Machine-learning estimates, not calculations

crystal	space group	case	method	remark	result
rock-salt MgO	-	F on O's site next to a vacancy of Mg	ML-estimated HSE06	shallow levels aren't counted	E(0/-1) − E_VBM 0.72 eV
wurtzite ZnO	-	substitutional Br on the O site and Zn at an interstitial site on neighbouring sites	surrogate HSE06	-	binding energy at E_F = the valence band's top -0.97 eV
BeO	P63mc	interstitial S [0], wurtzite	ML-HSE06	-	activation energy for migration 1.58 eV
wurtzite GaN	-	In-on-Ga substitution in the first coordination shell of Ni at an interstitial site	surrogate HSE06	shallow levels aren't counted	transition level above valence band (+1/0) 1.82 eV
monoclinic HfO2	-	Na at a Hf site beside Mg replacing a Hf atom	surrogate HSE06	-	fixed-charge binding energy (q = -3) 0.52 eV
bixbyite In2O3	-	complex of Be at an In site and a Mo atom occupying an In site	ML-estimated HSE06	shallow levels aren't counted	position of the +2/+1 level above the VBM 2.06 eV
zinc-blende BAs	-	Na substituting for B paired with P substituting for B	estimated HSE06	shallow levels aren't counted	+1/0 thermodynamic level below the CBM 1.44 eV
In0.5Ga0.5As, with In and Ga in alternate (001) planes (the real alloy is mostly random)	-	V_In-Ni_i pair	ML-HSE06	shallow levels aren't counted	ε(0/-1) referenced to the valence band edge 0.32 eV